Predictions of a model fitted to DFT for known or invented materials:

Formula & Functional & Remark & φBn [eV] \\
\hline
Ga(010)/1L-Bi2Se3 junction & ML-r²SCAN+rVV10 with HSE06 band edges & this method failed a lab check & -0.79 \\